{"compound": "Ag4PCS6", "space_group": "Pmmm", "system": "(100) surface", "method": "ML-RPBE", "E_ads(H) from RPBE [eV]": 0.38}
{"compound": "La3CoGa3Sn2", "space_group": "P-62m", "system": "(10-10) surface", "method": "an ML model of the study of adsorption in HSE06 (starting from r2SCAN's structures)", "energy of adsorption of N2 from the Heyd–Scuseria–Ernzerhof (HSE06) functional [eV]": -0.82}
{"compound": "ZrTe", "space_group": "P63/mmc", "system": "(20-21) surface", "method": "ML-RPBE", "E_ads(H) from RPBE [eV]": -0.72}
{"compound": "hexagonal Ca3Y8Al12Cu", "space_group": "P6_3/mmc", "system": "(10-10) surface", "method": "ML-RPBE", "adsorption energy of OH calculated with the RPBE functional [eV]": -2.19}
{"compound": "orthorhombic Ca2Pt2Fe", "space_group": "Immm", "system": "(001) surface", "method": "an ML model of the study of adsorption in HSE06+D4 (starting from r2SCAN's structures)", "HSE06+D4 adsorption energy of hydrogen [eV]": -0.47}
{"compound": "SiC", "space_group": "Pbca", "system": "(100) surface", "method": "an ML model of the study of adsorption in HSE06 (starting from r2SCAN's structures)", "DFT-HSE06 adsorption energy of atomic oxygen [eV]": 0.48}
{"compound": "tetragonal Cd2GeS4", "space_group": "I-42m", "system": "(112) surface", "method": "ML-r2SCAN", "r²SCAN ΔE_ads(H) [eV]": 0.71}
{"compound": "orthorhombic BaMg4Pd", "space_group": "Pmma", "system": "(001) surface", "method": "ML-RPBE", "E_ads(O) from RPBE [eV]": -2.09}